{"compound": "CaMgTe2", "space_group": "Pmmn", "method": "ML-r²SCAN and r²SCAN+rVV10", "ε(0)": 18}